Machine-learning estimates, not calculations

4H-silicon carbide, Sn–P complex (SnC–PSi)
functional: ML-estimated HSE06
remark: shallow levels aren't counted
charge-state transition level (2+/+) referenced to the VBM: 0.15 eV